Source of all values: a machine-learned model estimating the named method's output, not calculations or measurements. Some random noise has been added.

The short answer is that the estimated DFT-HSE06 binding energy for neutral pair from neutral constituents (> 0 is attractive) for interstitial Co next to interstitial F in C (Fd-3m) is 4.3 eV.
If you need the segregation energy (dopant energy at the best interface site minus that inside the semiconductor) for Ni at an interstitial site at the Mo/Ge(111) interface (remark: an idealized interface), estimated DFT-r2SCAN gives -2.1 eV.
The table lists the estimated r²SCAN+rVV10 work of separation for Bi(0001)/YOF(0001) (rhombohedral oxyfluoride type) with H at 3/4 monolayer coverage between film and substrate (remark: this method failed a lab check: a work of adhesion's change between two substrates) as 0.49 J m⁻².
[estimated DFT-HSE06] The neutral-interstitial binding energy for one Ru atom in an interstitial position trapped by a single B3V defect in elemental silicon is 3.80 eV.
The minimum segregation energy (interface minus semiconductor interior, at the most favourable site) that estimated DFT-r2SCAN assigns to substitutional B at the Hf5Ge3/Si(001) interface (remark: an idealized interface) is about -0.7 eV.
For reference, the estimated DFT-HSE06 association energy (neutral pair from neutral constituents, energy cost of separating the pair) for the Ru_i–Sc_i complex in rhombohedral perovskite LaAlO3 is about 1.32 eV.
Going by estimated r²SCAN+rVV10, the work of separation (relaxed separated slabs minus the joined interface, per unit area, with the impurity on its preferred side) for an interface holding N at 0.15 monolayer coverage between Ni(111) and Ga2O3(0001) (corundum structure) (remark: this method failed a lab check: a work of adhesion's change between two substrates) should be 1.0 J m⁻².
Note that the estimated DFT-r2SCAN dopant segregation energy (best interface site relative to the semiconductor interior, negative if the interface is preferred) for an interface between WNi4 and Si(111) containing the Al interstitial (remark: an idealized interface) is -3.71 eV.
The work of separation (relaxed separated slabs minus the joined interface, per unit area, with the impurity on its preferred side) that estimated r²SCAN+rVV10 assigns to a layer of Cu(111) on a substrate of N-terminated TaN(10-12) (tungsten carbide structure) with an amount of Ti equivalent to 0.10 ML sandwiched between them (remark: this method has passed no lab check, and failed one on pairs that react) is 2.26 J m⁻².
For the complex binding energy for neutral pair from neutral constituents (isolated defects minus complex) for the complex formed by a S-site vacancy and Pd substituting for W in 2H-tungsten disulfide, the estimated DFT-HSE06 value is 1.33 eV.
The E_bind (neutral pair from neutral constituents, energy cost of separating the pair) obtained with estimated DFT-HSE06 for the N–Cl complex (N_i–Cl_i) in α-Ge is about 1.19 eV.
Density functional theory with estimated DFT-HSE06 puts the Eb (positive means attraction) for neutral defects for Nb on Si's site next to P on Si's site in 3C-SiC (F-43m) at about 1.4 eV.
Estimated DFT-HSE06 trapping energy (energy released when the neutral cluster binds one more neutral interstitial) for the Al_i defect added to a vacancy decorated with four Se on adjacent substitutional sites in Ge: 1.8 eV.
Estimated binding energy E_b for neutral pair from neutral constituents (energy released on pairing) for B on Cu's site next to Fe on Cu's site in Cu2O (Pn-3m) (estimated DFT-HSE06): about 2.5 eV.
What does estimated DFT-HSE06 give for the binding energy (energy cost of separating the pair) for neutral defects of the Zn-Cu pair (Zn(Ga)–Cu(i)) in zincblende GaSb (F-43m)? about 1.31 eV.
